formula  space group  functional  vibrational free energy at 298 K [meV atom⁻¹]
MnFe2B  P21/m  ML-DFT-r2SCAN  29
orthorhombic GeBiIBr4  I222  ML-r²SCAN+rVV10  -77
monoclinic ordered Zn0.5Cd0.5Te0.25Se0.75  C2  ML-r²SCAN+rVV10  -45
rhombohedral CrAlF6  R-3  ML-r²SCAN+U  44